Machine-learning estimates, not calculations

We ran ML-estimated r²SCAN+rVV10 on P63/mmc Sc2O2S(0001) on P63/mmc LaSeF(0001) and found that its interfacial work of separation is 0.84 J m-2.

When monoclinic manganese phosphorus trisulfide (001) with a cubic ruthenium aluminide (100) overlayer is calculated with ML-estimated r²SCAN+rVV10 (remark: this method failed a lab check: work of separation), the interfacial work of separation is 2.85 J m-2.